Estimates, from a fitted model

# ML-estimated thermal conductivity [W/(m K)]; ML-estimated heat of formation [eV/atom]; ML-estimated bulk modulus [gigapascals]; ML-estimated shear modulus [GPa]
RbTe3Ag5: 0.193 -0.34 34.6 11.2
AlSbCo: 44.8 -0.32 117 60
Y2ZnS4: 3.11 -2.0 72 28.4
P21/c CaH12IrO6F6: 1.63 -1.5 26.8 12.5
Rb1.4K0.6MoO4: 1.42 -2.2 26.9 12.3
Mg2SiSe4: 1.66 -1.1 51 26.6
NdZn3P3: 3.24 -0.74 73 44.3
MnPTe3: 3.39 -0.26 28.4 15.0
YAs2S: 7.3 -1.3 83 45.4
ScRuPb: 9.1 -0.45 112 54
IrTe5: 5.5 -0.17 44.3 26.2
Ia-3d Ca2.97Fe0.03Al2Si3O12H0.28: 6.3 -3.4 166 108
Fe2Se3: 3.04 -0.35 34.4 18.4
Sc0.6Ga0.4N: 6.9 -1.5 187 109
Lu2Ge1.96Si0.04O7: 4.50 -2.9 160 66
Nd3In5S12: 1.26 -1.4 73 29.9
Ba2Nb2Al2GeO12: 1.45 -3.1 104 54
AlCl6In: 1.13 -1.6 12.6 7.7
CrGaSCl4: 1.39 -1.3 20.7 12.3
Fd-3m Al2FeS4: 2.48 -1.1 85 37.5
TaNi2Se3: 2.25 -0.62 48.4 25.3
Ca3InSb3: 1.32 -0.9 39.2 22.5
Er2Ir2Al: 13.9 -0.9 140 48.6
Li0.5Ag0.5Br: 0.65 -1.1 30.4 9.7